According to ML-DFT (r2SCAN), Yb$_{2}$PtPd in R-3m has a transverse sound speed of 1.66 km/s.

At the ML-r²SCAN+rVV10 with HSE06 band edges level, cubic barium calcium tungstate (100) with an indium phosphide (110) overlayer, lattice match 3 shows a conduction offset (film less substrate) of -0.63 eV.

At the ML-r²SCAN shifted to the HSE06 gap level, Cu$_{2}$Pd$_{2}$W$_{3}$O$_{15}$ in P-1 shows a birefringence at 589 nm of 0.30.

At the ML-DFT (r2SCAN) level, CaBe$_{2}$Mn in P6$_{3}$/mmc shows a colour CIELAB (L*) of 76.5.

According to ML-r²SCAN+rVV10, Ca2Cu17 in R-3m has a states at Fermi level with spin-orbit coupling of 0.316 per eV per atom.

According to ML-r²SCAN+rVV10, 4H silicon carbide (10-10) grown on hexagonal cadmium selenide (10-10) has an interface dipole of 0.02 eV.

At the ML-DFT (r2SCAN) level, Cu$_{4}$O(AsO$_{4}$)$_{2}$ in Pnma shows a distance to the next valence band of its spin of 0.000 eV.

According to ML-r²SCAN with HSE06 band edges, ZrNi$_{2}$Si$_{2}$/AlGaN$_{2}$(000-1) (remark: this method failed a lab check) has a hole barrier of 2.85 eV.

At the ML-r²SCAN+U level, Fe$_{3}$Sn$_{2}$GeIrOs$_{2}$O$_{18}$ in Aea2 shows an elastic constant (C33) of 421 GPa.

According to ML-DFT (r2SCAN), V$_{6}$MoAl in Amm2 has a universal anisotropy index of 0.42.

At the ML-r²SCAN+SOC level, Sr3InP3 in Pnma shows a valence spin splitting coefficient α of 0.0000 eV Å.

At the ML-DFT (r2SCAN) level, Sc$_{5}$Ga$_{2}$Ge$_{2}$ in Cmmm shows a states at the Fermi level of 0.564 per eV per atom.

According to ML-r²SCAN shifted to the HSE06 gap, CaIn$_{2}$F$_{6}$ in C2/c has a predicted onset above band gap of 0.133 eV.

At the ML-r²SCAN+rVV10 level, Ba$_{2}$SiTe$_{2}$S$_{2}$ in P2$_{1}$/m shows an elastic constant (C66) of 16.4 GPa.

According to ML-r²SCAN shifted to the HSE06 gap, Sr5O(VO4)3 in P63/m has a refractive index at 589 nm (across c) of 1.86.

At the ML-DFT (r2SCAN) level, LaRu2P2 in I4/mmm (remark: probably metallic, and in good metals electrons carry most of the heat) shows a minimum lattice thermal conductivity of 0.91 W/(m K).